- junction between In0.125Al0.875As0.0625P0.9375 and GaP on GaAs(001): ML-HSE06+SOC (remark: this method failed a lab check) ΔEc (GaP relative to In0.125Al0.875As0.0625P0.9375) 0.19 eV
- In0.1875Al0.125Ga0.6875As0.375P0.625/In0.125Al0.875P on In0.25Al0.75As(001): ML-HSE06+SOC (remark: this method failed a lab check) ΔEc (In0.125Al0.875P relative to In0.1875Al0.125Ga0.6875As0.375P0.625) -0.30 eV
- junction between ZnSTe (62.5% Te) and InP on GaAs(110): ML-HSE06+SOC (remark: this method failed a lab check) ΔEc (InP relative to ZnS0.375Te0.625) -0.55 eV
- junction between In0.4375Al0.5625As0.375Sb0.625 and GaAs on InAs(001): ML-HSE06+SOC (remark: this method failed a lab check) ΔEc (GaAs relative to In0.4375Al0.5625As0.375Sb0.625) -0.82 eV
- junction between InP and In0.4375Al0.375Ga0.1875As0.75Sb0.25 on GaAs0.375Sb0.625(001): ML-HSE06+SOC (remark: this method failed a lab check) ΔEc (In0.4375Al0.375Ga0.1875As0.75Sb0.25 relative to InP) 0.15 eV
- InP/In0.375Al0.3125Ga0.3125P on GaAs(001): ML-HSE06+SOC (remark: this method failed a lab check) ΔEc (In0.375Al0.3125Ga0.3125P relative to InP) 0.36 eV
- junction between Al0.5Ga0.5As0.3125P0.6875 and GaAs on AlAs0.9375Sb0.0625(001): ML-HSE06+SOC (remark: this method failed a lab check) ΔEc (GaAs relative to Al0.5Ga0.5As0.3125P0.6875) -0.06 eV
- junction between In0.1875Al0.375Ga0.4375N and In0.1875Al0.5625Ga0.25N on GaN(10−10): ML-HSE06+SOC (remark: this method failed a lab check) ΔEc (In0.1875Al0.5625Ga0.25N relative to In0.1875Al0.375Ga0.4375N) 0.16 eV